Estimated by a model fitted to DFT

| Formula | Theory | Remark | Ideal work of separation (W_sep) [J/m²] |
|---|---|---|---|
| hexagonal Hf (10-10)/wurtz-stannite Cu2HgSiS4 (010) stack | ML-predicted r2SCAN+rVV10 | this method failed a lab check: work of separation | 2.71 |
| Fm-3m BaS(100) on Fm-3m LiBr(100) | ML-predicted r2SCAN+rVV10 | - | 0.33 |
| α-GaGeTe (0001)/TiO2 (101) (I41/amd) stack | ML-predicted r2SCAN+rVV10 | - | 0.32 |
| hexagonal Ni3N (0001)/tetragonal CdAs2 (100) stack | ML-predicted r2SCAN+rVV10 | this method failed a lab check: work of separation | 2.39 |